## body-centered tetragonal In(110)/cubic NaBr(100) stack
ML-r2SCAN+rVV10 with HSE06 band edges results
remark: this method failed a lab check
electron barrier: 2.22 eV

## Bi3ScS6 (11-2) (space group P21/m, #11)
an ML model of the study of adsorption in HSE06+D4 (starting from r2SCAN+rVV10's structures) results
adsorption energy of S by HSE06+D4: 0.34 eV

## hexagonal BaAg5(0001)/orthorhombic GeAsSe(001) stack
ML-r2SCAN+rVV10 with HSE06 band edges results
remark: this method failed a lab check
electron barrier: 0.78 eV

## SbAs7S6 (space group Pm)
ML-r2SCAN+rVV10 results
mean lattice thermal conductivity with one isotope of each element at 300 K by the Boltzmann equation in r2SCAN: 1.00 W/(m K)

## Nd2FeIrO6 (space group P21/c, #14)
ML-r²SCAN results
remark: 4f levels left out
predicted band gap: 0.57 eV

## Sc3SiS2 (space group Pm-3m)
ML-r²SCAN results
formation energy: -1.68 eV/atom

## Sc3Pd4In7 (space group C2/m)
ML-r²SCAN results
plasma frequency: 3.45 eV

## BiIn(BO3)2 (space group R-3), N on O's site, in the growth that favours it most
ML-r2SCAN with HSE06 band edges results
remark: further charges may be stable
formation energy with Fermi level in mid gap: 2.56 eV

## K2Hg5H6F18 (space group P-1, #2)
ML-r²SCAN results
mean electron effective mass: 0.75 m_e

## cubic GaN(110) on a cubic HfO2(110) substrate
ML-r2SCAN+rVV10 with HSE06 band edges results
valence offset (film less substrate): 1.28 eV

## K2NiC2 (space group P-3m1)
ML-r2SCAN+rVV10 results
predicted band gap: 0.75 eV

## Rb2SnO2 (space group P212121, #19)
ML-r2SCAN+U and HSE06 results
static dielectric constant: 8.2

## Zn3LaAlSe6 (space group R3, #146), point defect V(Se), growth conditions giving the lowest defect formation energy
ML-r2SCAN with HSE06 band edges results
remark: further charges may be stable
formation energy with Fermi level in mid gap: 1.88 eV

## glassy SiYON (29.8 at.% Si, 7.9 at.% Y, 44.3 at.% O and 18.1 at.% N)
an ML model of a learned potential results
density: 3.16 g/cm³

## YScO3/K0.5Na0.5TaO3 heterostructure (substrate: YGaO3(001))
an ML model of a dielectric-dependent hybrid + spin-orbit coupling results
remark: this method failed a lab check
electron barrier from the first layer into the second: -2.97 eV

## Tl2HgSiTe4 (space group I-42m, #121)
ML-r2SCAN+rVV10 results
mean electron effective mass: 0.30 m_e